A fitted model's guesses for possibly hypothetical materials.

Sc<sub>6</sub>Ni<sub>2</sub>Al (space group Immm) by ML-DFT (r2SCAN) -> intrinsic resistivity at 300 K 196 uOhm cm
Cu(BrO3)2 (space group P21/m), (001) surface, from the bulk band edges by ML-hybrid DFT (HSE06) -> ionization energy 8.30 eV
Ag (space group P6<sub>3</sub>/mmc), dilute Ir impurity by ML-DFT (r2SCAN) -> E<sub>sol</sub> relative to the pure solute element 1.54 eV
Ca2TiPtO6 (space group P21/c), (011) surface by ML-RPBE -> E<sub>ads</sub>(O) from RPBE 1.97 eV
GaSb/In0.75Ga0.25As0.75Sb0.25 on GaSb(110) by ML-HSE06 with spin–orbit coupling (remark: this method failed a lab check) -> conduction band step from GaSb to In<sub>0.75</sub>Ga<sub>0.25</sub>As<sub>0.75</sub>Sb<sub>0.25</sub> -0.84 eV
Hf2Au on Si(111) by ML-r2SCAN with HSE06 band edges (remark: this method failed a lab check) -> n-type barrier height 0.32 eV
amorphous Sb16As4Te80 by ML-r2SCAN+D3 (remark: a learned potential made the glass) -> estimated gap without tail states 0.85 eV
chalcopyrite AgGaTe<sub>2</sub>, Ga<sub>Te</sub> by ML-DD-RSH-CAM (remark: further charges may be stable) -> (+/0) level relative to the valence band maximum 0.52 eV
BaSi<sub>6</sub> on N-terminated diamond(100) by ML-r2SCAN with HSE06 band edges (remark: this method failed a lab check) -> n-type barrier height 3.11 eV
WNiCu2 (space group P-3), (0001) surface by ML-DFT (r2SCAN) -> r²SCAN adsorption energy of H -0.37 eV
AgCr<sub>2</sub>GaO<sub>4</sub> (space group I-42m) by ML-DFT (r2SCAN) -> electronic dielectric permittivity ε<sub>el</sub> (r2SCAN meta-GGA) 5.92
CaY<sub>2</sub>F<sub>8</sub> (space group Fmm2) by ML-DFT (r2SCAN) -> estimated band gap 7.71 eV
CsK3Ba2F8 (space group I4/mmm) by ML-DFT (r2SCAN) -> ε<sub>s</sub> 8.1
CsK<sub>2</sub>At<sub>3</sub> (space group P-3m1) by ML-r2SCAN+rVV10 -> electron effective mass m* 0.29 m₀
Ba<sub>2</sub>BiO (space group Cmcm), (150) slab by ML-DFT (r2SCAN) -> E<sub>surf</sub> 0.42 J/m2
film of AlCd on amorphous HfO<sub>2</sub>, with 2 O/nm² at the interface by ML-DFT (r2SCAN) (remark: a learned potential made the glass; this method failed a lab check) -> EWF 3.61 eV
BaSrAl2F10 (space group P4/nmm) by ML-DFT (r2SCAN) -> estimated band gap 7.71 eV
Si–C–N–H glass (27 at.% Si, 6 at.% C, 14 at.% N and 53 at.% H, density 1.997 g/cm³) by ML-r2SCAN+rVV10 (remark: a learned potential made the glass) -> E-modulus 65 GPa
Y3Rh2In3 (space group P-62m) by ML-DFT (r2SCAN) -> heat of formation -0.77 eV per atom
Na<sub>8</sub>Ba<sub>4</sub>Sr<sub>3</sub>Zn(PO<sub>4</sub>)<sub>8</sub> (space group P-1) by ML-DFT (r2SCAN) -> heat of formation -2.78 eV per atom
Ba<sub>4</sub>GaNbO<sub>8</sub> (space group P2<sub>1</sub>/c) by ML-r2SCAN, quasi-harmonic to first order -> r2SCAN-calculated average linear thermal expansivity at room temperature 11.8 ×10⁻⁶ K⁻¹
SiYO<sub>x</sub>N<sub>y</sub> glass (Si:Y = 67:33, O:N = 76:24) by ML-hybrid DFT (HSE06) (remark: a learned potential made the glass) -> estimated band gap including tail states 4.68 eV
PbSnO<sub>3</sub>/BaSn<sub>0.25</sub>Zr<sub>0.75</sub>O<sub>3</sub> interface grown on SrTiO<sub>3</sub>(001) by an ML model of a dielectric-dependent hybrid with spin–orbit coupling (remark: this method failed a lab check) -> valence band step from BaZr<sub>0.75</sub>Sn<sub>0.25</sub>O<sub>3</sub> to PbSnO<sub>3</sub> 0.92 eV
La<sub>0.38</sub>Si<sub>0.31</sub>Sr<sub>0.31</sub>O<sub>1.5</sub> glass by ML-DFT (r2SCAN) (remark: a learned potential made the glass) -> estimated band gap including tail states 4.12 eV